Properties predicted by machine learning for known or invented materials (not calculations)

Within ML-r2SCAN, Sr7Sn2O8(OH)6 in P63, #173 is found to have a hole mass of 17.6 m_e.
Within ML-r2SCAN, SrAgAu4 in Cmcm, #63 is found to have a formation energy of -0.40 eV per atom.
MoSeO2F6 in Cm, #8 was studied in ML-r2SCAN+rVV10, where its bulk modulus equals 20.2 GPa.
Within ML-r2SCAN, the (21-34) facet of PbHgO3 in R-3, #148 is found to have a work function of 6.18 eV.
The neutral tellurium vacancy in MgPdTe4 in I41md, #109 (Te-rich) was studied in ML-r2SCAN, where its formation energy equals 0.67 eV.
Na3PdH5 in P4/mbm (at 300 K) was studied in ML-r2SCAN, where its isotopically pure lattice thermal conductivity equals 1.74 W/(m K).
Within ML-BEEF-vdW, on RPBE's structures, the (001) facet of Co4ZnGa11 in P2/m, #10 is found to have an adsorption energy of H by BEEF-vdW of -0.31 eV.
Within ML-r2SCAN, Mg3Hf2ZrN6 in C2/m, #12 is found to have a hole mass of 0.79 m_e.
aluminum titanium oxide glass (Al0.93Ti0.07O1.535) was studied in an ML model of a learned potential, where its density equals 3.01 g/cm³.
Within ML-r2SCAN, the (001) facet of KCd2AlO4 in I-42m, #121 is found to have an ionization energy of 4.04 eV.
CaRhPd2Pt4 in R-3m was studied in ML-r2SCAN, where its plasma frequency equals 3.82 eV.
Al-Ga-O glass (cation ratio Al:Ga = 56:44) was studied in an ML model of a learned potential, where its density equals 3.58 g/cm³.